Surrogate-model predictions

Within ML-r²SCAN+rVV10, the Cu$_{2}$SnTe$_{3}$ (101) [Imm2]/MoP$_{2}$ (021) [Cmc2$_{1}$] interface is found to have a work of separation of 1.24 J/m².
P-3m1 SiTe2(0001) on Pnma PdGe(111) was studied in ML-r²SCAN+rVV10, where its work of separation equals 1.12 J/m².
Within ML-r²SCAN+rVV10, the ThSe (100) [Fm$\bar{3}$m]/MoP (10$\bar{1}$1) [P$\bar{6}$m2] interface is found to have a work of separation of 2.62 J/m².
Within ML-r²SCAN+rVV10, the TiTe$_{2}$ (0001) [P$\bar{3}$m1]/PdHg (111) [P4/mmm] interface is found to have a work of separation of 1.08 J/m².
the LaMg$_{2}$ (100) [Fd$\bar{3}$m]/Mo$_{2}$B (001) [I4/mcm] interface was studied in ML-r²SCAN+rVV10, where its work of separation equals 2.78 J/m².
Within ML-r²SCAN+rVV10, the TaN (100) [Fm$\bar{3}$m]/SrZrN$_{2}$ (10$\bar{1}$4) [R$\bar{3}$m] interface (remark: this method failed a lab check: work of separation) is found to have a work of separation of 1.27 J/m².
Within ML-r²SCAN+rVV10, the Ta$_{2}$B (101) [I4/mcm]/WS$_{2}$ (0001) [P6$_{3}$/mmc] interface (remark: this method failed a lab check: work of separation) is found to have a work of separation of 1.48 J/m².
the Gd$_{2}$BiO$_{2}$ (101) [I4/mmm]/WSi$_{2}$ (101) [I4/mmm] interface was studied in ML-r²SCAN+rVV10, where its work of separation equals 1.7 J/m².
Within ML-r²SCAN+rVV10, the BaAu$_{2}$P$_{4}$ (011) [Fddd]/B (10$\bar{1}$1) [R$\bar{3}$m] interface is found to have a work of separation of 2.01 J/m².
the TiSi$_{2}$ (010) [Fddd]/Cd (10$\bar{1}$0) [P6$_{3}$/mmc] interface was studied in ML-r²SCAN+rVV10, where its work of separation equals 1.61 J/m².
Within ML-r²SCAN+rVV10, Pmn21 Cu2MgSiSe4(010) on Fm-3m BaF2(111) is found to have a work of separation of 0.27 J/m².
the TiSe$_{2}$ (0001) [P$\bar{3}$m1]/ZnGa$_{2}$O$_{4}$ (111) [Fd$\bar{3}$m] interface was studied in ML-r²SCAN+rVV10 (remark: this method failed a lab check: work of separation), where its work of separation equals 0.82 J/m².
Within ML-r²SCAN+rVV10, P-31c Ti3O(0001) on Pm-3m HfRu(110) is found to have a work of separation of 4.51 J/m².
the NbAu$_{2}$ (11$\bar{2}$0) [P6/mmm]/CuAu (110) [P4/mmm] interface was studied in ML-r²SCAN+rVV10, where its work of separation equals 3.36 J/m².
Within ML-r²SCAN+rVV10, the ZrAl$_{3}$ (001) [I4/mmm]/RbAu (100) [Pm$\bar{3}$m] interface (remark: this method failed a lab check: work of separation) is found to have a work of separation of 1.72 J/m².
P213 PdGa(110) on C2/m Nb2Se(100) was studied in ML-r²SCAN+rVV10, where its work of separation equals 2.12 J/m².
P21/m ZrSe3(001) on F-43m GaSb(110) was studied in ML-r²SCAN+rVV10, where its work of separation equals 0.24 J/m².
the InSe (0001) [P6$_{3}$/mmc]/BeSiN$_{2}$ (010) [Pna2$_{1}$] interface was studied in ML-r²SCAN+rVV10, where its work of separation equals 0.35 J/m².
P3121 BaZnO2(01-12) on F-43m InP(110) was studied in ML-r²SCAN+rVV10, where its work of separation equals 1.12 J/m².
P-3m1 SiTe2(0001) on C2/m MgV2O6(001) was studied in ML-r²SCAN+rVV10 (remark: this method failed a lab check: work of separation), where its work of separation equals 0.26 J/m².
Within ML-r²SCAN+rVV10, the TaBO$_{4}$ (110) [I4$_{1}$/amd]/SrGeTeO$_{6}$ (11$\bar{2}$0) [P312] interface is found to have a work of separation of 1.61 J/m².
Within ML-r²SCAN+rVV10, the W (111) [Pm$\bar{3}$n]/Co (100) [Fm$\bar{3}$m] interface is found to have a work of separation of 5.02 J/m².
the Ba$_{2}$OTe (001) [P4/nmm]/BaSrTi$_{2}$O$_{6}$ (110) [I4mm] [perovskite (100)] interface was studied in ML-r²SCAN+rVV10, where its work of separation equals 0.6 J/m².
the TiSb$_{2}$ (101) [I4/mcm]/YPt$_{2}$ (100) [Fd$\bar{3}$m] interface was studied in ML-r²SCAN+rVV10, where its work of separation equals 2.65 J/m².